Estimates from a network trained on simulations for real and hypothetical materials (not simulated directly).

an ML model of a dielectric-dependent hybrid+SOC run on NaSbO3/NaTaO3 heterojunction, pseudomorphic on Sr0.5Pb0.5HfO3(001) (remark: this method failed a lab check) finished: CBO (NaTaO3 − NaSbO3) = 1.63 eV
an ML model of a dielectric-dependent hybrid+SOC run on β-Ga2O3/β-Al0.25Ga1.75O3 on β-Al0.5Ga1.5O3(001) (remark: this method failed a lab check) finished: CBO (β-Al0.25Ga1.75O3 − β-Ga2O3) = 0.20 eV
an ML model of a dielectric-dependent hybrid+SOC run on β-AlInxGa1−xO3 (x = 0.5)/β-Al1.5In0.25Ga0.25O3 heterojunction, pseudomorphic on β-Ga2O3(001) (remark: this method failed a lab check) finished: CBO (β-Al1.5In0.25Ga0.25O3 − β-AlIn0.5Ga0.5O3) = 0.75 eV
an ML model of a dielectric-dependent hybrid+SOC run on KTa0.25Nb0.75O3/K0.5Na0.5NbO3 on SrTiO3(001) (remark: this method failed a lab check) finished: CBO (K0.5Na0.5NbO3 − KTa0.25Nb0.75O3) = 0.07 eV
an ML model of a dielectric-dependent hybrid+SOC run on SrxCa1−xSnO3 (x = 0.5)/SrSnxTi1−xO3 (x = 0.5) heterojunction, pseudomorphic on KTaO3(001) (remark: this method failed a lab check) finished: CBO (SrSn0.5Ti0.5O3 − Sr0.5Ca0.5SnO3) = 0.98 eV
an ML model of a dielectric-dependent hybrid+SOC run on KxAg1−xTaO3 (x = 0.5)/CaxPb1−xHfO3 (x = 0.5) heterojunction, pseudomorphic on KTaO3(001) (remark: this method failed a lab check) finished: CBO (Ca0.5Pb0.5HfO3 − K0.5Ag0.5TaO3) = 1.64 eV
an ML model of a dielectric-dependent hybrid+SOC run on BiAlxLu1−xO3 (x = 0.5)/BaxSr1−xGeO3 (x = 0.5) heterojunction, pseudomorphic on NaSbO3(001) (remark: this method failed a lab check) finished: CBO (Ba0.5Sr0.5GeO3 − BiAl0.5Lu0.5O3) = -2.24 eV
an ML model of a dielectric-dependent hybrid+SOC run on La0.5Bi0.5Sc0.5In0.5O3/KTaO3 heterojunction, pseudomorphic on KNbO3(001) (remark: this method failed a lab check) finished: CBO (KTaO3 − La0.5Bi0.5Sc0.5In0.5O3) = -1.16 eV
an ML model of a dielectric-dependent hybrid+SOC run on β-(InxGa1−x)2O3 (x = 0.25)/β-(AlxGa1−x)2O3 (x = 0.625) heterojunction, pseudomorphic on β-In0.5Ga1.5O3(−201) (remark: this method failed a lab check) finished: CBO (β-Al1.25Ga0.75O3 − β-In0.5Ga1.5O3) = 0.94 eV
an ML model of a dielectric-dependent hybrid+SOC run on SrSnO3/Ba0.5Pb0.5SnO3 on Ba0.5Ca0.5Zr0.75Ti0.25O3(001) (remark: this method failed a lab check) finished: CBO (Ba0.5Pb0.5SnO3 − SrSnO3) = -0.56 eV
an ML model of a dielectric-dependent hybrid+SOC run on SrSnO3/BaxSr1−xHfO3 (x = 0.5) heterojunction, pseudomorphic on CaHfO3(001) (remark: this method failed a lab check) finished: CBO (Ba0.5Sr0.5HfO3 − SrSnO3) = 1.79 eV
an ML model of a dielectric-dependent hybrid+SOC run on PbHfO3/BaHfxTi1−xO3 (x = 0.75) heterojunction, pseudomorphic on KNb0.5Sb0.5O3(001) (remark: this method failed a lab check) finished: CBO (BaHf0.75Ti0.25O3 − PbHfO3) = 0.36 eV
an ML model of a dielectric-dependent hybrid+SOC run on KxAg1−xNbO3 (x = 0.5)/YScO3 heterojunction, pseudomorphic on KTaO3(001) (remark: this method failed a lab check) finished: CBO (YScO3 − K0.5Ag0.5NbO3) = 3.49 eV
an ML model of a dielectric-dependent hybrid+SOC run on Ba0.5Pb0.5Zr0.25Ti0.75O3/YScO3 heterojunction, pseudomorphic on LaLuO3(001) (remark: this method failed a lab check) finished: CBO (YScO3 − Ba0.5Pb0.5Zr0.25Ti0.75O3) = 2.91 eV
an ML model of a dielectric-dependent hybrid+SOC run on β-AlInxGa1−xO3 (x = 0.5)/β-(InxGa1−x)2O3 (x = 0.125) heterojunction, pseudomorphic on β-Ga2O3(−201) (remark: this method failed a lab check) finished: CBO (β-In0.25Ga1.75O3 − β-AlIn0.5Ga0.5O3) = -0.33 eV
an ML model of a dielectric-dependent hybrid+SOC run on PbZr0.75Ti0.25O3/LaScO3 on K0.5Na0.5TaO3(001) (remark: this method failed a lab check) finished: CBO (LaScO3 − PbZr0.75Ti0.25O3) = 2.20 eV